Estimates, from a fitted model

Columns: ML-estimated volume per atom [Å³/atom]; ML-estimated bulk modulus K [GPa]; ML-estimated thermal conductivity [W/(m K)]
Li3NdN2O6 (P2_1/c) is 11.4, 48.0, 1.4
holmium dysprosium iron oxide Ho0.75Dy0.25FeO3 is 11.4, 183, 3.5
MnTe0.99S0.01 is 26, 37.8, 2.2
Nd0.4La0.6Au3Al7 is 18.2, 109, 18
H6C3IN3O2 is 11.5, 11.3, 1.6
NaSr3DyS4Br2 is 27, 39.6, 1.0
cesium zinc tungsten oxide CsZn0.4W1.6O6 is 15.7, 62, 1.4
CsSbO9Br3F5 (P2_1/c) is 17.3, 15.5, 0.9